These calculated values have been blurred a little, so none is exact.

[approximate HSE06] The E_mig within the (0 0 1) plane for interstitial Br diffusion in MoS2 (#194, bulk 2H, 1+ charge state) (remark: The test that the top is a first-order saddle didn't settle) is 0.62 eV.
The predicted E_mig within the (1 0 0) plane for interstitial Ru diffusion in ZrO2 (#14, monoclinic, 1+ charge state, unpaired electrons: 1), using approximate r²SCAN, is about 2.65 eV.
For the energy barrier for three-dimensional migration for interstitial Pd diffusion in Sc2O3 (#206, bixbyite, 2+ charge state, unpaired electrons: 2) (remark: If the spin changes on the way, to 0 unpaired electrons, the barrier in r2SCAN could be as low as 1.37 eV; If the spin changes on the way, to 0 unpaired electrons, the barrier in HSE06 could be as low as 1.28 eV), the approximate r²SCAN value is 1.8 eV.
What does approximate r²SCAN give for the E_mig within the (0 0 1) plane of B migration by the interstitial mechanism in AlN (P63mc, wurtzite, charge -1, unpaired electrons: 2) (remark: If the spin changes on the way, to 0 unpaired electrons, the barrier in r2SCAN could be as low as 0.70 eV; In HSE06 the form with 0 unpaired electrons is 0.08 eV lower, and its own barrier is 0.64 eV)? about 1.97 eV.
Q: What is the approximate r²SCAN migration energy along [0 0 1] for interstitial Co diffusion in HfSiO4 (#141, zircon-type, 1+ charge state, unpaired electrons: 2) (remark: By the program's test, r2SCAN's top is a crossing of two electronic states, and not a smooth saddle)? A: about 0.6 eV.
The energy barrier for three-dimensional migration obtained with approximate HSE06 for Sb migration by the interstitial mechanism in GeO2 (P42/mnm, rutile, charge +3) is 2.26 eV.
The short answer is that the approximate HSE06 E_mig within the (0 0 1) plane for Cr migration by the interstitial mechanism in SnO (P4/nmm, tetragonal, charge +1, unpaired electrons: 3) (remark: If the spin changes on the way, to 5 unpaired electrons, the barrier in r2SCAN could be as low as 1.24 eV; If the spin changes on the way, to 5 unpaired electrons, the barrier in HSE06 could be as low as 1.06 eV) is about 1.56 eV.
In the approximate HSE06 description of interstitial Ti diffusion in TaLiO3 (#161, rhombohedral, 4+ charge state), the energy barrier for three-dimensional migration is about 3.5 eV.
For a system consisting of vacancy-mediated S diffusion on the O sublattice in AlLaO3 (#167, rhombohedral, 2+ charge state), the approximate HSE06 energy barrier for three-dimensional migration is about 1.1 eV.
The entry for vacancy-mediated Ga diffusion on the Ag sublattice in Ag (#225, fcc) records the approximate r²SCAN energy barrier for three-dimensional migration as about 0.47 eV.
The approximate HSE06 functional places the energy barrier for three-dimensional migration for Sn migration by the vacancy mechanism in In2O3 (Ia-3, bixbyite, on In's site, paired with a vacancy of In, charge -2) at about 2.73 eV.
Density functional theory with approximate r²SCAN puts the E_mig within the (0 0 1) plane for interstitial Ta diffusion in GaInAs2 (#115, ordered zinc-blende, 2+ charge state, unpaired electrons: 1) (remark: The search reached its limit of time before it had tried every likely hop, so a lower path is likelier than usual) at about 1.32 eV.
Method: approximate r²SCAN; property: migration energy along [0 0 1]; structure: interstitial Al diffusion in Si2N2O (#36, orthorhombic, 3+ charge state); value: about 0.98 eV.
System: interstitial Co diffusion in ZnTe (#216, zinc-blende, 1+ charge state, unpaired electrons: 2) (remark: The search reached its limit of time before it had tried every likely hop, so a lower path is likelier than usual); functional: approximate r²SCAN; energy barrier for three-dimensional migration: 0.39 eV.
Question: For interstitial Ta diffusion in HfSiO4 (#141, zircon-type, 2+ charge state, unpaired electrons: 1), what is the migration energy along [0 0 1] in approximate HSE06? Answer: 0.5 eV.
The approximate HSE06 value of the energy barrier for three-dimensional migration for interstitial P diffusion in GeO2 (#136, rutile, 3+ charge state) is 2.95 eV.
